Formula  Space group  Case  Theory  Remark  Result
GaTaO4  C2/c  -  ML-r2SCAN  -  mean linear thermal expansion at 300 K 5.9 ppm/K
InAs0.5P0.5/Cd0.875Mg0.125S0.8125Te0.1875 on GaAs0.6875Sb0.3125(001)  -  -  ML-HSE06 with spin–orbit coupling  this method failed a lab check  electron barrier from the first layer into the second 0.10 eV
amorphous zirconium-iridium-silicon alloy (68 at.% Zr, 23 at.% Ir and 9 at.% Si)  -  -  ML-r2SCAN  a learned potential made the glass; the modulus is about 15% above a fully relaxed glass's  Young's modulus 96 GPa
FrAgH2  Fd-3m  -  ML-r2SCAN  -  mean electron mass 0.46 electron masses
Y3AcAl4O12  Cmmm  -  ML-HSE06  -  estimated band gap 6.05 eV
a-(Hf₀.₈Ge₀.₂)O₂  -  -  ML-r2SCAN  a learned potential made the glass  static dielectric constant 16.4
Pd2Si on SiGe(001)  -  -  ML-r2SCAN with HSE06 band edges  this method failed a lab check  electron barrier 0.76 eV
Pt₄PdSe₅  No. 131  (105)-oriented surface  ML-r2SCAN  -  surface energy 0.83 J/m²